Approximate values: calculated results with some random noise added.

According to approximate r²SCAN, the solute–vacancy pair binding energy (negative = repulsive) for Ti migration by the vacancy mechanism in Mo (Im-3m, bcc, on Mo's site, paired with a vacancy of Mo) equals about -0.06 eV.
Property: complex binding energy ((Ga_Mg-Ga_Mg)[-2] formed from Ga_Mg[-1] + Ga_Mg[-1], isolated defects minus complex); system: a gallium–gallium defect pair (Ga_Mg–Ga_Mg) in magnesium monoxide; approximate PBE0 value: -0.5 eV.
The value we adopt for the approximate r²SCAN+rVV10 with HSE06 band edges conduction-band edge of PtTeSe above that of WS2 of monolayer PtTeSe stacked on monolayer WS2 is about -0.1 eV.
The entry for In in place of Ge or Si at the interface of Ge on Si(111) (1.95×10¹⁴ per cm²) records the approximate HSE total energy with the impurity replacing Ge in the first atomic layer of Ge minus that with it at the main interface site as 0.13 eV.
Within the approximate r²SCAN approximation, the change in the band offsets of Al0.25Ga0.75N relative to GaN for In in place of Al or Ga at the interface of Al0.25Ga0.75N on GaN(0001) (0.71×10¹⁴ per cm²) takes the value about -0.01 eV.
